Calculated results with some random noise added

GeO2 (P42/mnm), Co migration by the interstitial mechanism, rutile, charge +2, unpaired electrons: 1
functional: approximate r2SCAN
remark: By the program's test, r2SCAN's top is a crossing of two electronic states, and not a smooth saddle; If the spin changes on the way, to 3 unpaired electrons, the barrier in r2SCAN could be as low as 0.66 eV; If the spin changes on the way, to 3 unpaired electrons, the barrier in HSE06 could be as low as 0.41 eV
migration barrier along [0 0 1]: 0.72 eV

wurtzite AlN (P63mc, #186), zirconium at the aluminum position next to zinc at the aluminum position
functional: approximate HSE06
Eb (energy released on pairing) for neutral pair from neutral constituents: 4.45 eV

cubic Sc2O3 (Ia-3), Al on Sc's site next to interstitial H
functional: approximate HSE06
Eb (energy released on pairing) for neutral pair from neutral constituents: -0.45 eV

corundum (Al2O3), calcium at the aluminum position next to carbon at the oxygen position
functional: approximate HSE06
remark: the host may rearrange around C_O–Ca_Al(+3); C_O(+4) may not be converged
Eb (energy released on pairing) for (C_{O}-Ca_{Al})^+3 formed from C_{O}^+4 + Ca_{Al}^-1: 3.4 eV

monoclinic HfO2 (P21/c, #14), fluorine at the oxygen position next to barium at the hafnium position
functional: approximate HSE06
Eb (energy released on pairing) for (Ba_{Hf}-F_{O})^-1 formed from Ba_{Hf}^-2 + F_{O}^+1: 1.01 eV

h-BN (P63/mmc), Mg on B's site next to Mg on B's site
functional: approximate HSE06
remark: Mg_B–Mg_B(+2) can rearrange into a lower defect; the host may rearrange around Mg_B–Mg_B(+2); Mg_B–Mg_B can rearrange into a lower defect
Eb (energy released on pairing) for (Mg_{B}-Mg_{B})^+2 formed from Mg_{B}^+1 + Mg_{B}^+1: 2.01 eV

alpha-quartz SiO2, fluorine at the oxygen position next to aluminum at the silicon position
functional: approximate HSE06
E(0/+1) - E_VBM: -0.27 eV

monoclinic ZrO2 (P21/c, #14), fluorine interstitial next to nitrogen at the oxygen position
functional: approximate HSE06
remark: N_O–F_i(0) can rearrange into a lower defect; N_O–F_i can rearrange into a lower defect; the host may rearrange around F_i(0); F_i can rearrange into a lower defect
Eb (energy released on pairing) for neutral pair from neutral constituents: 2.21 eV

monoclinic InGaZnO4 (P2/m, #10), native oxygen interstitial next to hafnium at the indium position, ordered arrangement of the alloy atoms
functional: approximate HSE06
E(−1/+1) - E_VBM: 2.09 eV

bulk 2H-WS2, nickel diffusing interstitially, neutral charge state
functional: approximate r2SCAN
migration barrier in the (0 0 1) plane: 1.6 eV

zincblende CdTe, V_{Cd}-mediated Ca_{Cd} diffusion, 2- charge state
functional: approximate r2SCAN
ΔEm for 3D migration: 0.61 eV

c-Si, substitutional platinum next to substitutional nitrogen
functional: approximate HSE06
remark: N_Si–Pt_Si(-1) has rearranged away from the named sites
E(−1/+1) - E_VBM: 0.37 eV

wurtzite GaN (P63mc), Al on Ga's site next to interstitial N
functional: approximate HSE06
Eb (energy released on pairing) for neutral pair from neutral constituents: 0.51 eV

β-Ga2O3, oxygen-site vacancy next to germanium at the gallium position
functional: approximate HSE06
remark: Ge_Ga–v_O(+3) has rearranged away from the named sites
E(+1/+3) - E_VBM: 2.2 eV

zincblende Si0.5Ge0.5 (F-43m, #216), fluorine interstitial next to a silicon-site vacancy, ordered arrangement of the alloy atoms
functional: approximate HSE06
remark: v_Si–F_i(0) can rearrange into a lower defect; F_i can rearrange into a lower defect
Eb (energy released on pairing) for neutral pair from neutral constituents: 2 eV

zircon-type HfSiO4, oxygen-site vacancy next to lanthanum at the hafnium position
functional: approximate HSE06
E(+1/+2) - E_VBM: 0.16 eV

bixbyite In2O3, palladium diffusing interstitially, 2+ charge state, unpaired electrons: 2
functional: approximate HSE06
remark: The lowest form's or the saddle's largest moves, in the smaller cell and then in HSE06, add up to over 0.8 Å, so HSE06's value is less sure; If the spin changes on the way, to 0 unpaired electrons, the barrier in r2SCAN could be as low as 1.35 eV; If the spin changes on the way, to 0 unpaired electrons, the barrier in HSE06 could be as low as 1.25 eV
ΔEm for 3D migration: 1.74 eV

rhombohedral LaAlO3, beryllium diffusing interstitially, 2+ charge state
functional: approximate r2SCAN
ΔEm for 3D migration: 1.37 eV

3C-GaP, phosphorus-site vacancy next to sulfur at the phosphorus position
functional: approximate HSE06
remark: the host may rearrange around S_P–v_P(0); S_P–v_P can rearrange into a lower defect
E_CBM - E(0/+2): 1.56 eV

LiTaO3 (R3c), Sb migration by the interstitial mechanism, rhombohedral, charge +5
functional: approximate r2SCAN
migration barrier in the (0 0 1) plane: 3.98 eV

ZnSe (F-43m), Al migration by the interstitial mechanism, zinc-blende, charge +1
functional: approximate r2SCAN
ΔEm for 3D migration: 1.31 eV

4H-SiC (P63mc), B on Si's site next to a vacancy of Si
functional: approximate HSE06
remark: B_Si–v_Si can rearrange into a lower defect; v_Si can rearrange into a lower defect
Eb (energy released on pairing) for (B_{Si}-V_{Si})^-3 formed from B_{Si}^-1 + V_{Si}^-2: -0.25 eV

ZrSiO4 (I41/amd), N on O's site next to P on Si's site
functional: approximate HSE06
Eb (energy released on pairing) for EF at midgap: 1.04 eV

SrTiO3 (I4/mcm), Mo migration by the interstitial mechanism, tetragonal, charge +6
functional: approximate r2SCAN
remark: In r2SCAN a form with the displaced host atom further from the guest, or the host further rearranged, lies up to 0.1 eV below the lowest compact form
ΔEm for 3D migration: 3.68 eV

zincblende GaAs, tin at the gallium position next to tin at the gallium position
functional: approximate HSE06
Eb (energy released on pairing) for neutral pair from neutral constituents: -0.73 eV

wurtzite BeO, lithium at the beryllium position next to lithium at the beryllium position
functional: approximate HSE06
donor ionization energy (0/+1): 9.41 eV

zinc-blende InP (F-43m), C on P's site next to Si on In's site
functional: approximate HSE06
Eb (energy released on pairing) for EF at the CBM: 0.67 eV

cubic C (Fd-3m, #227), substitutional nitrogen next to substitutional germanium
functional: approximate HSE06
acceptor ionization energy (−1/0): 4.39 eV

zincblende ZnTe, boron diffusing interstitially, 1- charge state
functional: approximate r2SCAN
ΔEm for 3D migration: 0.7 eV

MoS2 (P63/mmc), Pt migration by the interstitial mechanism, bulk 2H, charge 0
functional: approximate r2SCAN
remark: r2SCAN's barrier changed by -0.10 eV from the smaller supercell to the larger, so it may not be converged in the cell's size
migration barrier in the (0 0 1) plane: 1.42 eV

monoclinic ordered Hf0.5Zr0.5O2 (Pc, #7), tantalum at the hafnium position next to lanthanum at the hafnium position, ordered arrangement of the alloy atoms
functional: approximate HSE06
Eb (energy released on pairing) for (La_{Hf}-Ta_{Hf})^0 formed from La_{Hf}^-1 + Ta_{Hf}^+1: 0.22 eV

β-Si3N4, silicon-on-nitrogen antisite next to phosphorus at the silicon position
functional: approximate HSE06
remark: P_Si–Si_N(-2) can rearrange into a lower defect; P_Si–Si_N can rearrange into a lower defect
Eb (energy released on pairing) for (P_{Si}-Si_{N})^-2 formed from P_{Si}^-1 + Si_{N}^-1: 3.39 eV